# ML estimates for possibly hypothetical materials

Within ML-DFT (r2SCAN), the a-SiO<sub>2</sub>/a-HfO<sub>2</sub> interface with Be–Y oxide interlayer (cation ratio 50:50, total cation dose 10.9×10¹⁴ cm⁻²) (remark: a learned potential made the glass; this method failed a lab check; the HfO2 is largely crystalline) is found to have a V<sub>th</sub> shift of -0.192 V.
Within ML-r2SCAN+rVV10, monoclinic Ga<sub>4</sub>As<sub>4</sub>H<sub>4</sub>IF<sub>3</sub> (space group Pm) is found to have a shear modulus μ of 15.6 GPa.
A missing Sb atom (VSb) in rhombohedral HgGa<sub>4</sub>Sb<sub>4</sub>Te (space group R3m) was studied in ML-hybrid DFT (HSE06) (remark: further charges may be stable), where its trap level E<sub>t</sub> − E<sub>v</sub> (0/+1) equals 0.06 eV.
Within ML-r2SCAN+U and HSE06, tetragonal CrNb<sub>3</sub>(TaO<sub>4</sub>)<sub>6</sub> (space group P4/m) is found to have a high-frequency dielectric constant of 4.42.
orthorhombic AgTa<sub>3</sub>O<sub>8</sub> (space group Ibam) was studied in ML-DFT (r2SCAN), where its hole mass equals 3.6 m_e.
Within ML-DFT (r2SCAN), ReSi/AlN(000-1) is found to have an areal energy density of the interface of 2.26 J/m².
a-Al<sub>24.3</sub>Ge<sub>13.1</sub>O<sub>62.6</sub> was studied in an ML model of a learned potential, where its mass density equals 3.29 g/cm3.
Within ML-DFT (r2SCAN), monoclinic Ag<sub>2</sub>FeGa<sub>8</sub> (space group C2/m) is found to have a Drude plasma energy ħΩ_p of 4.03 eV.
orthorhombic TlNd<sub>3</sub>Te<sub>2</sub> (space group Pnma) was studied in ML-DFT (r2SCAN) (remark: 4f levels left out), where its estimated band gap equals 0.00 eV.
Within an ML model of a learned potential, a-Si<sub>24.4</sub>La<sub>6.3</sub>Y<sub>6.3</sub>O<sub>54.3</sub>N<sub>8.8</sub> is found to have a mass density of 3.69 g/cm3.
cubic Y<sub>3</sub>InO (space group Pm-3m) was studied in ML-DFT (r2SCAN), where its bulk modulus B equals 86 GPa.
Within ML-r2SCAN+rVV10, monoclinic BiSb<sub>2</sub>Se<sub>5</sub> (space group C2/m) is found to have an electron band mass of 0.222 m_e.
rhombohedral NiTi<sub>4</sub>(PO<sub>4</sub>)<sub>6</sub> (space group R-3) was studied in ML-hybrid DFT (HSE06), where its high-frequency dielectric constant equals 3.35.
Within ML-r2SCAN with hybrid band edges, a Si channel with an a-Si<sub>0.7</sub>Mg<sub>0.3</sub>O<sub>1.7</sub> dielectric (remark: a learned potential made the glass; this method failed a lab check) is found to have an electron tunneling barrier of 2.50 eV.
Dilute-limit Ta incorporation in tetragonal Zn (space group I4/mmm) was studied in ML-DFT (r2SCAN), where its dissolution energy from the elemental solute equals 0.92 eV.
orthorhombic Y<sub>4</sub>Ni<sub>3</sub>Pd (space group Pmm2) was studied in ML-DFT (r2SCAN), where its shear modulus μ equals 23.7 GPa.